Predictions of a model fitted to DFT for real and hypothetical materials (not calculations):

ML-r2SCAN meta-GGA predicts that the (0 2 1) surface of Sc2AgTe in Cmcm has a work function φ of 3.37 eV.
ML-r2SCAN meta-GGA gives the (0 0 1) surface of GaFe2O4 in Fd-3m a r²SCAN ΔE_ads(H) of -0.90 eV.